# Surrogate-model predictions for known or invented materials (not first-principles results)

Na3NbO4 (C2/c), (110) surface by ML-r2SCAN → surface energy σ 0.7 J/m2
strontium manganese titanium oxide (SrMnTi$_{7}$O$_{16}$) (#1) by ML-r2SCAN → formation energy -3.2 eV/atom
cadmium zirconium nitride (CdZr$_{4}$N$_{3}$) (#194), neutral vacant N site (Vac$_{\mathrm{N}}$), N-rich by ML-r2SCAN → formation enthalpy 3.7 eV
MnAg$_{3}$LiSi$_{2}$SeS$_{6}$ (010) (#9) by ML-r2SCAN → VBM depth below vacuum 5.7 eV
CdSe/In$_{0.8125}$Al$_{0.1875}$As heterostructure, pseudomorphic on InP(001) by ML-HSE06 with spin–orbit coupling (remark: this method failed a lab check) → conduction band step from CdSe to In$_{0.8125}$Al$_{0.1875}$As 0.2 eV
film of WSi$_{2}$(101) on ZrSiO$_{4}$(100) by ML-r2SCAN+rVV10 (remark: this method failed a lab check) → work of separation per unit area 1.0 J/m2
LaVO4 (I41/amd), N on O's site by ML-r2SCAN with HSE06 band edges (remark: further charges may be stable) → charge-state transition level (0/−) referenced to the VBM 2.3 eV
(Lu,La)O$_{x}$-inserted amorphous SiO$_{2}$/HfO$_{2}$ (inserted cations: 75% Lu, 25% La) by ML-r2SCAN (remark: a learned potential made the glass; this method failed a lab check; the HfO2 is largely crystalline) → ΔV$_{th}$ -0.35 V
intermetallic Zn$_{6}$Ni$_{2}$Pt$_{3}$Au$_{5}$ (#123) by ML-HSE06 → estimated band-gap energy 0.0 eV
K$_{0.5}$Ag$_{0.5}$Nb$_{0.5}$Sb$_{0.5}$O$_{3}$/BaHf$_{0.75}$Sn$_{0.25}$O$_{3}$ heterostructure, pseudomorphic on PrScO$_{3}$(001) by an ML model of a dielectric-dependent hybrid with spin–orbit coupling (remark: this method failed a lab check) → valence band step from BaHf$_{0.75}$Sn$_{0.25}$O$_{3}$ to K$_{0.5}$Ag$_{0.5}$Nb$_{0.5}$Sb$_{0.5}$O$_{3}$ 0.4 eV
rubidium copper sulfide (RbCuS) (#62), interstitial S (S$_{\mathrm{i}}$), in the growth that favours it most by ML-r2SCAN+rVV10 with HSE06 band edges (remark: further charges may be stable) → defect formation energy at mid-gap 1.5 eV
P-3m1 HfS2(0001) on Aea2 Si2CN4(100) by ML-r2SCAN+rVV10 (remark: this method failed a lab check) → work of separation per unit area 0.3 J/m2